Approximate values from a learned model (not calculations):

ML-r2SCAN+rVV10 predicts that non-crystalline Ta0.87Ti0.07Hf0.06O2.43 (remark: a learned potential made the glass) has a density of 7.4 g/cm³.
ML-r2SCAN+rVV10 predicts that non-crystalline Ti0.61P0.39O2.2 (remark: a learned potential made the glass) has a density of 3.2 g/cm³.
ML-DFT (r2SCAN) predicts that a-Fe0.51B0.28Co0.13Ta0.08 (remark: a learned potential made the glass) has a density of 8.7 g/cm³.
ML-r2SCAN+rVV10 predicts that amorphous Ba57Si24In19 oxide (remark: a learned potential made the glass) has a density of 5.2 g/cm³.
ML-r2SCAN+rVV10 gives amorphous Si26Se65Te9 (remark: a learned potential made the glass) a density of 3.6 g/cm³.
ML-r2SCAN+rVV10 gives non-crystalline Si0.68Zr0.24Ba0.08O1.92 (remark: a learned potential made the glass) a density of 3.2 g/cm³.
ML-r2SCAN+rVV10 predicts that non-crystalline Se0.47Sb0.19S0.19La0.15 (remark: a learned potential made the glass) has a density of 5.0 g/cm³.
ML-r2SCAN+rVV10 gives non-crystalline Y0.54Mg0.46O1.27 (remark: a learned potential made the glass) a density of 4.4 g/cm³.
ML-r2SCAN+rVV10 gives amorphous Ti62Nb17La11Si10 oxide (remark: a learned potential made the glass) a density of 4.2 g/cm³.
ML-r2SCAN+rVV10 gives non-crystalline Al0.82Zr0.15Y0.03O1.58 (remark: a learned potential made the glass) a density of 3.7 g/cm³.
ML-DFT (r2SCAN) predicts that non-crystalline Fe0.49B0.37P0.14 (remark: a learned potential made the glass) has a density of 6.3 g/cm³.
ML-r2SCAN+rVV10 predicts that amorphous Ta70Ti19Te11 oxide (remark: a learned potential made the glass) has a density of 6.8 g/cm³.
ML-r2SCAN+rVV10 predicts that non-crystalline Si0.37Te0.32Ge0.31 (remark: a learned potential made the glass) has a density of 4.5 g/cm³.
ML-r2SCAN+rVV10 predicts that non-crystalline Si0.54Hf0.3B0.16O1.92 (remark: a learned potential made the glass) has a density of 4.1 g/cm³.
ML-DFT (r2SCAN) gives a-Fe0.55Co0.23B0.11Ta0.11 (remark: a learned potential made the glass) a density of 9.4 g/cm³.
ML-DFT (r2SCAN) predicts that amorphous Co66B19W15 (remark: a learned potential made the glass) has a density of 10.9 g/cm³.
ML-r2SCAN+rVV10 gives amorphous La46Fe46Sr8 oxide (remark: a learned potential made the glass) a density of 5.7 g/cm³.
ML-r2SCAN+rVV10 predicts that non-crystalline zinc barium lanthanum oxynitride (Ba/(Zn+Ba+La) = 0.06, La/(Zn+Ba+La) = 0.05, N/(N+O) = 0.16) (remark: a learned potential made the glass) has a density of 5.6 g/cm³.
ML-DFT (r2SCAN) predicts that a-Fe0.66P0.19Zr0.15 (remark: a learned potential made the glass) has a density of 7.0 g/cm³.
ML-r2SCAN+rVV10 predicts that amorphous B77Hf23 oxide (remark: a learned potential made the glass) has a density of 3.9 g/cm³.
ML-r2SCAN+rVV10 gives amorphous Al50Sn24Cu17Si9 oxide (remark: a learned potential made the glass) a density of 4.5 g/cm³.
ML-DFT (r2SCAN) predicts that amorphous Zr41Al43W16 (remark: a learned potential made the glass) has a density of 6.9 g/cm³.
ML-r2SCAN+rVV10 predicts that non-crystalline Sn0.36Te0.28Zn0.26Al0.1O1.69 (remark: a learned potential made the glass) has a density of 5.7 g/cm³.
ML-r2SCAN+rVV10 predicts that non-crystalline Zr0.59Si0.33Ba0.08O1.92 (remark: a learned potential made the glass) has a density of 4.4 g/cm³.